Surrogate-model predictions

Q: What does ML-estimated r²SCAN+rVV10 give for the cubic Th(110)/tetragonal MnIr(110) interface?
A: The ideal work of separation (W_sep) is 3.6 J/m².